Estimated by a model fitted to DFT

At the surrogate r²SCAN+rVV10 level, Y3Ge4(001) (Cmcm)/SiO2(100) (P43212) (remark: this method failed a lab check: work of separation) shows a work of separation of 2.71 J/m².
At the surrogate r²SCAN+rVV10 level, Im-3m Na(110) on P42/mnm GeO2(100) (remark: this method failed a lab check: work of separation) shows a work of separation of 1.07 J/m².
According to surrogate r²SCAN+rVV10, ScPt(111) (Pm-3m)/ZrW2(111) (Fd-3m) has a work of separation of 4.1 J/m².
At the surrogate r²SCAN+rVV10 level, Pd(111) (Fm-3m)/Ti2GaN(0001) (P63/mmc) shows a work of separation of 5.77 J/m².
At the surrogate r²SCAN+rVV10 level, Nb3Si(100) (P42/n)/HoMg(100) (Pm-3m) shows a work of separation of 3.15 J/m².
According to surrogate r²SCAN+rVV10, Nb5Se4(100) (I4/m)/CdS(110) (F-43m) (remark: this method failed a lab check: work of separation) has a work of separation of 0.31 J/m².
According to surrogate r²SCAN+rVV10, Sb(0001) on a Cu2O(111) substrate (remark: this method failed a lab check: a work of adhesion's change between two substrates) has a work of separation of 0.89 J/m².
According to surrogate r²SCAN+rVV10, HfO2(100) (Pca21)/Bi2MgO6(100) (P42/mnm) has a work of separation of 1.91 J/m².
At the surrogate r²SCAN+rVV10 level, TiN(001) on a PtSi(210) substrate (remark: this method has passed no lab check, and failed one on pairs that react) shows a work of separation of 1.62 J/m².
According to surrogate r²SCAN+rVV10, Mo3Ga(110) (Pm-3n)/TbZn(110) (Pm-3m) has a work of separation of 3.75 J/m².
At the surrogate r²SCAN+rVV10 level, Cr3C(001) (Pnma)/Co2MnSi(111) (Fm-3m) shows a work of separation of 5.56 J/m².
At the surrogate r²SCAN+rVV10 level, VH2(111) (Fm-3m)/Cr2O3(0001) (R-3c) (remark: this method failed a lab check: work of separation) shows a work of separation of 1.89 J/m².
According to surrogate r²SCAN+rVV10, CsPbBr3(010) (Pnma)/Co3O4(100) (Fd-3m) has a work of separation of 1.02 J/m².
According to surrogate r²SCAN+rVV10, Si(111) (Fd-3m)/YTaO4(010) (P2/c) has a work of separation of 1.21 J/m².
At the surrogate r²SCAN+rVV10 level, La2BiO2(101) (I4/mmm)/ZnS(110) (F-43m) (remark: this method failed a lab check: work of separation) shows a work of separation of 0.72 J/m².
According to surrogate r²SCAN+rVV10, Ir3Si(101) (I4/mcm)/W(100) (Im-3m) has a work of separation of 5.7 J/m².